Properties predicted by machine learning for materials that may not exist.

formula  space group  case  theory  remark  result
cesium holmium zinc telluride CsHoZnTe3  Cmcm  Zr substituting for Ho, growth conditions most conducive to defect formation  ML-r²SCAN+rVV10 with HSE06 band edges  further charges may be stable  ΔEf(q = 0) with the Fermi energy at the VBM 0.45 eV
Hf(S2O5)(SO4)  Cc  -  ML-r²SCAN shifted to the HSE06 gap  -  long-wavelength birefringence 0.056